Estimates, from a fitted model

# ML-estimated resistivity [μΩ cm]; ML-estimated enthalpy of formation [eV per atom]; ML-estimated Debye temperature [K]; ML-estimated modulus of rigidity [GPa]
RbMn3 = 163, 0.10, 201, 14.7
NiC12 (space group P6/mmm) = 24.4, 0.21, 909, 123
Sr(PtGe)2 = 52, -0.81, 202, 28.1
EuMg2InPt7 = 43.1, -0.71, 225, 61
La3Zn4Pd4 = 59, -0.68, 210, 23.3
SrBi5In3 = 117, -0.29, 128, 14.4
LaCrAsN = 677, -1.11, 336, 55
V2AgS4 = 618, -0.82, 268, 25.0
MnRu2P2 = 91, -0.58, 379, 92
Mn3O = 204, -0.83, 427, 69
PrRh2Au2C = 66, -0.40, 231, 47.4
LuTc2 = 63, -0.24, 246, 46.6
W6S8Cu = 292, -0.60, 265, 42.9
KCu2S2 = 104, -0.69, 261, 18.9
Gd3VO = 234, -1.21, 235, 38.3
Ti2Te2As = 153, -0.89, 233, 27.7
La3Ni2B1.9C0.1N2.92 = 68, -1.13, 326, 63
Sc4B2Os3Pd3 = 74, -0.70, 325, 79
TbNi2Pb = 63, -0.42, 231, 36.1
TbTaSi3 = 79, -0.67, 422, 91
ScPd2Ge = 96, -0.92, 264, 36.1
WCoGa2 = 46.8, -0.15, 387, 92
Nb3Cr0.9Cd0.1S6 = 248, -1.24, 400, 63
SrMn6O11 = 279, -2.18, 537, 72
LuB3C2 = 35.9, -0.43, 572, 108
As7CsNi2Sc6Te = 122, -1.16, 281, 37.8
CaTaO3 = 36.7, -3.15, 470, 84